Rough figures, taken from calculations and perturbed at random

When a vacancy on the N sublattice adjacent to a single C atom replacing Si in beta-Si3N4 (P63/m) is calculated with approximate HSE06 (remark: C_Si–v_N(-3) can rearrange into a lower defect; C_Si–v_N can rearrange into a lower defect; C_Si(-4) can rearrange into a lower defect; some electrons of C_Si(-4) may be the host's own; C_Si(-4) may not be converged), the binding energy when E_F lies at the conduction band's bottom is -0.44 eV. We ran approximate HSE06 on Ga on Si's site next to interstitial Cu in α-quartz SiO2 and found that its charge-neutral pair binding energy is 6.26 eV. When the H interstitial directly beside the C_N substitutional defect in wurtzite AlN (P63mc) is calculated with approximate HSE06, the binding energy (positive if they attract) (C_N(-1) + H_i(-1) → C_N–H_i(-2)) is -0.35 eV. We ran approximate HSE06 on a vacancy left by a missing Ga atom and the O vacancy side by side in InGaZnO4 (P2/m) (an ordered alloy) (remark: v_Ga(-2) can rearrange into a lower defect; v_Ga can rearrange into a lower defect) and found that its pair binding energy (v_Ga(-2) + v_O(+2) → v_Ga–v_O(0)) is 2.77 eV.